amorphous Ir82Al9Zr6La3 oxide by ML-r2SCAN+rVV10 (remark: a learned potential made the glass) -> formation energy -1.63 eV/atom